Machine-learning estimates for possibly hypothetical materials (not first-principles results)

Pd(001) on top of TiAl-terminated Ti3AlC(001) by ML-r2SCAN+rVV10 (remark: this method failed a lab check) -> work of separation (WoS) 4.80 J/m²
film of PdSb2(100) (Pa-3) on MoS2(0001) (P6_3/mmc) by ML-r2SCAN+rVV10 with HSE06 band edges (remark: this method failed a lab check) -> Schottky barrier Φn 0.58 eV